Q: What does ML-r2SCAN meta-GGA give for the Mg-Rh-In compound MgRhIn (space group P-62m)?
A: The interband imaginary permittivity ε″ at 1 eV is 35.5.

Q: What does ML-r2SCAN meta-GGA give for the Ag-Sn compound Ag2Sn3 (space group Fdd2)?
A: The interband imaginary permittivity ε″ at 1 eV is 75.

Task: estimate the ML-r2SCAN meta-GGA result for CaAu2Sn3 (space group C2/m).
Answer: interband imaginary permittivity ε″ at 1 eV 44.3

Q: What does ML-r2SCAN meta-GGA give for the Ti-V compound TiV (space group Pm-3m)?
A: The interband imaginary permittivity ε″ at 1 eV is 24.9.

Task: estimate the ML-r2SCAN meta-GGA result for the Cu-Ga compound CuGa (space group P6/mmm).
Answer: interband imaginary permittivity ε″ at 1 eV 35.9

Q: What does ML-r2SCAN meta-GGA give for Y2Cd2Si3 (yttrium cadmium silicide) (space group Cmcm)?
A: The interband imaginary permittivity ε″ at 1 eV is 34.7.

Q: What does ML-r2SCAN meta-GGA give for the Sc-Rh-In compound Sc5Rh4In (space group P4/mmm)?
A: The interband imaginary permittivity ε″ at 1 eV is 37.9.

Q: What does ML-r2SCAN meta-GGA give for Lu7Zr8N16 (lutetium zirconium nitride) (space group Cmcm)?
A: The interband imaginary permittivity ε″ at 1 eV is 6.0.

Q: What does ML-r2SCAN meta-GGA give for Ti8Mg2Ge4C2N3O (space group R3m)?
A: The interband imaginary permittivity ε″ at 1 eV is 30.7.

Task: estimate the ML-r2SCAN meta-GGA result for the La-V-Sn-Ga compound LaV2SnGa (space group P4/nmm).
Answer: interband imaginary permittivity ε″ at 1 eV 24.1

Task: estimate the ML-r2SCAN meta-GGA result for LaCo2W2 (space group P3m1).
Answer: interband imaginary permittivity ε″ at 1 eV 36.2

Task: estimate the ML-r2SCAN meta-GGA result for Nb3ON3 (space group I-43m).
Answer: interband imaginary permittivity ε″ at 1 eV 23.0